# Predictions of a model fitted to DFT for real and hypothetical materials (not simulated directly)

ML-DFT-PBEsol run on Pt2TcC2(011) (#62) finished: work function = 5.24 eV
ML-DFT-r2SCAN run on CuW2O7 (#13) finished: formation energy = -1.94 eV per atom
ML-RPBE run on HgPdSe (P213), (201) surface finished: work function = 4.66 eV
ML-DFT-r2SCAN run on HfCr2Ni9 (#123), Hf_Cr–Cr_Hf double antisite, charge: 0 finished: energy to exchange two nearby atoms = -0.09 eV
ML-DFT-r2SCAN run on CuMn2GeS4(010) (#8) finished: ionization energy = 5.31 eV
ML-DFT-HSE06 run on K2PbCuO4 (#13) finished: predicted band gap = 2.14 eV
ML-r2SCAN+rVV10 run on Ca5P4(100) (#62), from the bulk band edges finished: ionization energy = 2.82 eV
ML-r2SCAN+U run on CuMnY2O6 (#73) finished: predicted band gap = 1.02 eV